Rough figures, taken from calculations and perturbed at random

We ran approximate HSE06 on an As atom occupying a N site next to a N_i interstitial in wurtzite GaN and found that its distance of the +1/0 level below the conduction band is 0.9 eV.
We ran approximate HSE06 on Au on Si's site in diamond cubic Si (Fd-3m) and found that its energy of the 0/-1 transition below the conduction band bottom is 0.87 eV.
We ran approximate HSE06 on Zr on the Hf sublattice with a vacancy on the Hf sublattice as its nearest neighbour in monoclinic HfO2 (remark: the host may rearrange around Zr_Hf–v_Hf(-1); Zr_Hf–v_Hf(-4) may not be converged) and found that its transition level below conduction band (-1/-4) is 3.93 eV.